Machine-learning estimates, not calculations

zinc-blende GaAs, complex of fluorine at an arsenic site and an In_Ga substitution by ML-HSE06 (remark: shallow levels aren't counted) → position of the 0/-2 level above the VBM 1.29 eV
sphalerite ZnTe, Sb on Zn's site next to Zr on Zn's site by estimated HSE06 (remark: shallow levels aren't counted) → position of the +1/-1 level above the VBM 1.47 eV
4H-SiC, complex of Ga at a Si site and Y in place of one Si atom by estimated HSE06 (remark: shallow levels aren't counted) → (-1/-2) level measured from the valence band maximum 1.41 eV
bixbyite In2O3, S_O-W_In pair by ML-HSE06 (remark: shallow levels aren't counted) → location of ε(+5/+3) above the valence band edge 0.76 eV
cubic Sc2O3 (Ia-3), interstitial H adjacent to Ga occupying one Sc site by estimated HSE06 (remark: shallow levels aren't counted) → ε(+1/-1) referenced to the valence band edge 3.78 eV
C (Fd-3m), 1NN complex of interstitial Cu with the Au_C substitutional defect by ML-predicted HSE06 (remark: shallow levels aren't counted) → energy of the +1/0 transition above the valence band top 0.87 eV
MgO (Fm-3m), vacancy of Mg next to interstitial vanadium (V, which isn't a vacancy) by ML-estimated HSE (remark: shallow levels aren't counted) → (0/+) level relative to the valence band maximum 3.38 eV
diamond cubic Si (Fd-3m), Pd_Si-O_i pair by ML-estimated HSE06 (remark: shallow levels aren't counted) → +1/0 charge-state transition energy above the VBM 0.14 eV